All results below come from a machine-learned surrogate that estimates what the named method would give; none is a calculation or measurement. Some random noise has been added.

Density functional theory with ML-predicted HSE06 puts the binding energy (positive if they attract) (between neutral defects) for a substitutional Ta dopant paired with a substitutional Cd dopant in diamond cubic silicon at 1.4 eV.
Based on ML-predicted r2SCAN, the separation energy per unit area (after relaxation, impurity kept on the side that minimizes the energy) for LiCl (001) (rock salt type) covered first with H at an areal density of 13.3 nm^-2 and then with Zn (0001) (remark: not checked against measurements) is estimated at 0.1 J/m^2.
With ML-predicted HSE06, the binding energy (positive if they attract) (between neutral defects) for the Zn–Te complex (Zn_{Ce}–Te_{O}) in ceria (cerium dioxide) (Fm-3m) is about 4.4 eV.
The association energy (neutral pair from neutral constituents, energy cost of separating the pair) for the Be–Cr complex (Be_Si–Cr_i) in zincblende SiC, according to ML-predicted HSE06, is about 4.96 eV.
The interface segregation energy that ML-predicted r2SCAN assigns to Y3Si5 (AlB2 type with ordered vacancies) on Ge (110) with the W_i defect at the interface (remark: an idealized interface) is about -3.5 eV.
